Properties predicted by machine learning for materials that may not exist

formula, symmetry, method, formation energy with SOC [eV/atom]
Ta3NbN, C2/m, ML-r2SCAN meta-GGA, -0.62